ML-DFT-r2SCAN predicts that lanthanum cerium molybdenum oxide (LaCeMoO5) (#11) has a K_0 of 145 GPa.

ML-r²SCAN+rVV10 predicts that magnesium silver tin phosphide (Mg3Ag2Sn2P4) (#164) has a K_0 of 60 GPa.

ML-DFT-r2SCAN predicts that intermetallic Mg5Ga4Sn (#123) has a K_0 of 54 GPa.

ML-r²SCAN+rVV10 gives Ni6AsTe5 (#12) a K_0 of 81 GPa.

ML-DFT-r2SCAN predicts that Ba4Au3Br (Cmmm) has a K_0 of 28.2 GPa.

ML-DFT-r2SCAN predicts that Y2CuFe7 (P-4m2) has a K_0 of 111 GPa.

ML-DFT-r2SCAN gives AlZn2Mg4LiO8 (#119) a K_0 of 156 GPa.

ML-DFT-r2SCAN gives LaY2MnFe2C6 (Amm2) a K_0 of 139 GPa.